Surrogate-model predictions:

When orthorhombic RbLaZnTe₃ [Cmcm, No. 63] is calculated with ML-r2SCAN+rVV10, the heat of formation is -1.3 eV per atom.